Surrogate-model predictions

Task: estimate the ML-r2SCAN+rVV10 result for Mo(100) (Im-3m)/MgF2(100) (P4_2/mnm) (remark: this method failed a lab check: work of separation).
Answer: ideal work of separation 0.75 J/m^2

Q: What does ML-r2SCAN+rVV10 give for Cu2O(110) (Pn-3m)/RbO(011) (Immm)?
A: The ideal work of separation is 1.05 J/m^2.

Q: What does ML-r2SCAN+rVV10 give for CoGa3(001) (P4_2/mnm)/Co2Al9(001) (P2_1/c)?
A: The ideal work of separation is 3.28 J/m^2.

Q: What does ML-r2SCAN+rVV10 give for LiF(100) (Fm-3m)/IrP3(100) (Im-3)?
A: The ideal work of separation is 0.27 J/m^2.

Q: What does ML-r2SCAN+rVV10 give for K(111) (Im-3m)/Ir(100) (Fm-3m)?
A: The ideal work of separation is 1.68 J/m^2.

Q: What does ML-r2SCAN+rVV10 give for NiMnSb(110) (F-43m)/RbO(011) (Immm) (remark: this method failed a lab check: work of separation)?
A: The ideal work of separation is 0.4 J/m^2.

Q: What does ML-r2SCAN+rVV10 give for the Al(111)/Ta-terminated Ta2N(0001) (ε-Fe2N structure) interface (remark: this method has passed no lab check, and failed one on pairs that react)?
A: The ideal work of separation is 4.35 J/m^2.

Task: estimate the ML-r2SCAN+rVV10 result for CuS(0001) (P6_3/mmc)/Ta2C(01-11) (P-3m1).
Answer: ideal work of separation 3.07 J/m^2

Q: What does ML-r2SCAN+rVV10 give for MgSiAs2(101) (I-42d)/Cu2ZnGeTe4(001) (I-4)?
A: The ideal work of separation is 1.09 J/m^2.

Task: estimate the ML-r2SCAN+rVV10 result for CaCrO4(101) (I4_1/amd)/ZnCO3(10-14) (R-3c).
Answer: ideal work of separation 0.67 J/m^2

Task: estimate the ML-r2SCAN+rVV10 result for P63/mmc Mo2GaC(0001) on C2/c Ta6S(10-1).
Answer: ideal work of separation 4.71 J/m^2

Q: What does ML-r2SCAN+rVV10 give for the Li(110)/TaN-terminated TaN(10−11) (tungsten carbide structure) interface (remark: this method has passed no lab check, and failed one on pairs that react)?
A: The ideal work of separation is 2.34 J/m^2.

Task: estimate the ML-r2SCAN+rVV10 result for Cu6Sn5(100) (C2/c)/TaTe2(20-1) (C2/m).
Answer: ideal work of separation 0.71 J/m^2

Task: estimate the ML-r2SCAN+rVV10 result for P63/mmc Ti2GaN(0001) on Pnma PbCl2(001) (remark: this method failed a lab check: work of separation).
Answer: ideal work of separation 2.02 J/m^2

Task: estimate the ML-r2SCAN+rVV10 result for P3221 SiO2(01-11) on P63mc BeO(11-20).
Answer: ideal work of separation 1.45 J/m^2

Q: What does ML-r2SCAN+rVV10 give for Ce(001) on SnO2-ended BaSnO3(001) (cubic perovskite structure) (remark: this method failed a lab check: a work of adhesion's change between two substrates)?
A: The ideal work of separation is 2.97 J/m^2.